Estimated by a model fitted to DFT

Task: estimate the ML-estimated DFT-HSE06 result for B<sub>C</sub>-F<sub>i</sub> in 3C-carborundum (F-43m).
Answer: binding energy (positive if bound) for B<sub>C</sub>[−] + F<sub>i</sub>[−] → (B<sub>C</sub>-F<sub>i</sub>)[2−] -0.35 eV

Q: What does ML-estimated DFT-HSE06 give for Ag<sub>Hf</sub>-Sr<sub>Hf</sub> in baddeleyite-type hafnium(IV) oxide?
A: The binding energy (positive if bound) for E<sub>F</sub> = E<sub>v</sub> + E<sub>g</sub>/2 is -0.94 eV.

Task: estimate the estimated DFT-HSE06 result for Ti<sub>Ga</sub>-Y<sub>Ga</sub> in GaN (gallium mononitride) (remark: shallow levels aren't counted).
Answer: (+/0) donor level above the valence band 2.89 eV